Note: every value here is a machine-learned estimate of the named method's result; none was calculated or measured. Some random noise has been added.

Based on estimated HSE06, the binding energy (separated minus paired, all defects neutral) for the P_S substitutional defect as a nearest neighbour of one Ga atom in place of a host Zn atom in ZnS (F-43m) is estimated at 3.61 eV.
If estimated r2SCAN is used for the interface between Nb(110) and Ta-ended TaN(0001) (tungsten carbide structure) containing 0.92 ML of O (remark: not checked against measurements), the resulting work of separation (relaxed separated slabs minus the joined interface, per unit area, with the impurity on its preferred side) is 1.7 J/m².
The table lists the estimated HSE06 pairing energy (isolated neutral defects minus neutral pair, positive if bound) for the C_O substitutional defect paired with Mn at a site normally held by Ti at nearest-neighbour distance in tetragonal SrTiO3 as about 2.7 eV.
Turning to the first-neighbour pair formed by Cr on the Ge sublattice and the Cl interstitial in germanium (remark: all defects neutral), the estimated HSE06 pairwise binding energy amounts to 0.98 eV.
